Q: What does ML-r²SCAN give for AgPd2Sr2 (Immm, #71)?
A: The 650 nm reflectance is 48.2 %.

Q: What does ML-r²SCAN give for MgPt3 (Pm-3m, #221)?
A: The formation energy with SOC is -0.58 eV per atom.